compound  space group  case  method  remark  result
monoclinic Mg4PdSb  C2/c, monoclinic  -  ML-r2SCAN  -  enthalpy of formation -0.40 eV/atom
cubic Cu3Au (111) covered by L12 ThRh3 (100), lattice match 2  -  -  ML-r²SCAN+rVV10  this method failed a lab check  interfacial work of separation 3.73 J/m²
tetragonal La8Sc3B4HfO24  P4/m, tetragonal  neutral oxygen vacancy defect (VO), O-rich  ML-r2SCAN  -  defect formation enthalpy ΔH_f 6.31 eV
monoclinic Cs2CuTaSe4  P2/c, monoclinic  -  ML-r²SCAN and r²SCAN+rVV10  -  static dielectric constant κ 6.8